Estimates, from a fitted model

For each compound: ML-estimated volume per atom [Å³]; ML-estimated θ_D [K]; ML-estimated thermal conductivity λ [W/(m K)]; ML-estimated incompressibility [GPa]
Rb5Si4Eu2O13F | 16.33, 336, 2.36, 68
Ge0.131Sn0.7571Pb0.0399Mn0.072Te | 30.6, 179, 0.89, 35.3
orthorhombic RbH8C3 (space group Pmn2_1, orthorhombic) | 10.56, 250, 2.04, 9.4
monoclinic Cu2RbH2P3N3O (space group P2_1/c, monoclinic) | 15.00, 299, 1.48, 31.2
tetragonal AlZn2NaS4 (space group I-42m, tetragonal) | 20.9, 318, 2.84, 57
As6B6H24O19 | 10.16, 341, 1.84, 20.4
GeSeO5 | 13.17, 423, 6.7, 56
CsTm2AgSe4 | 27.4, 197, 0.97, 47.1
B4H9N4Sb | 11.02, 298, 3.60, 13.7
YAgGe | 20.4, 336, 2.44, 93
SrK2SeP2O9 | 14.75, 354, 1.16, 43.2
Nb2Ge0.25P0.75C | 13.50, 536, 23.4, 220
MnC3O7H4 | 10.80, 357, 2.39, 32.7
Sr4InN3O | 19.07, 326, 1.98, 77
rhombohedral La0.65Sr0.35CoO3 (space group R-3c, rhombohedral) | 11.25, 439, 4.64, 151
RuO5Te | 11.62, 448, 7.8, 124
Cu4Nb2O9 | 11.94, 384, 2.71, 91
Ga2ZnCs2Se5 | 30.6, 162, 0.83, 21.7
SrS2H4Cl2 | 17.98, 236, 1.12, 20.4
Hg4B3Ir7 | 14.26, 209, 21.9, 208
Cs8Ho2P4O17 | 19.15, 253, 0.97, 43.8
Ni2V3Mg2RbO12 | 12.61, 489, 3.22, 81
orthorhombic Ce2Cl6O19 (space group Pnma, orthorhombic) | 14.86, 243, 1.84, 23.8
BaTm2 | 39.8, 134, 6.0, 22.4
BiO3 | 13.25, 313, 6.1, 89
RbBa2SeO6 | 17.19, 274, 1.23, 58
Cu2Fe3Te2Se3 | 21.5, 215, 3.86, 41.9
Ni3S0.8O3.2 | 10.67, 478, 9.2, 149
Ca3.35Pr0.66Sb0.02Bi2.98 | 32.0, 192, 1.01, 40.4
MgHOCl | 12.86, 432, 4.41, 40.7
Sn3SbO4F3 | 16.82, 235, 1.53, 30.8
SrH4Sm4O6 | 13.13, 366, 1.89, 92